Machine-learning estimates, not calculations

Compound, Case, Functional, Remark, Result
3C-SiC, F-on-C substitution and Cl on the C sublattice side by side, ML-estimated HSE06, shallow levels aren't counted, transition level above valence band (+2/+1) 2.02 eV
monoclinic HfO2, Sc_Hf substitutional defect next to Ta at a site normally held by Hf, surrogate HSE06, -, binding energy of the complex formed via Sc_Hf(-1) + Ta_Hf(-1) → Sc_Hf–Ta_Hf(-2) -0.15 eV
monoclinic ZrO2, Cu_Zr substitutional defect next to a single Lu atom replacing Zr, surrogate HSE06, -, binding energy (positive if they attract) (Cu_Zr(+1) + Lu_Zr(-1) → Cu_Zr–Lu_Zr(0)) 0.97 eV
wurtzite GaN, Cl_N-Mo_Ga pair, ML-HSE06, -, binding energy at E_F = the conduction band's bottom 0.83 eV
monoclinic Ga2O3, Mo_Ga substitution beside a Fe atom occupying a Ga site, ML-HSE06, -, stabilization energy of the pair in Fe_Ga(0) + Mo_Ga(+3) → Fe_Ga–Mo_Ga(+3) -0.03 eV